amorphous SiO2–HfO2–Bi2O3 (74.5 mol% SiO2, 19.1 mol% HfO2, 6.4 mol% Bi2O3) | ML-r2SCAN+rVV10 (remark: a learned potential made the glass) | elastic modulus 65 GPa